Compound & Theory & Remark & Work of separation (WoS) [J m⁻²] \\
\hline
R-3m RbLaO2(0001) on R-3c GaBO3(10-11) & ML-r2SCAN+rVV10 & this method failed a lab check & 0.38 \\
cubic GaN (110) on α-Ge$_{3}$N$_{4}$ (10$\bar{1}$0) & ML-r2SCAN+rVV10 & this method failed a lab check & 2.13 \\